Machine-learning estimates, not calculations

zinc-blende SiGe, indium substituting for silicon next to an extra, interstitial fluorine atom, an ordered alloy by surrogate HSE06 → binding energy evaluated at the valence band's top 0.42 eV
rutile TiO2 in P42/mnm, Ga on the Ti sublattice immediately neighbouring Hf substituting for Ti by ML-estimated HSE06 → pair binding energy (Ga_Ti(+1) + Hf_Ti(0) → Ga_Ti–Hf_Ti(+1)) 0.04 eV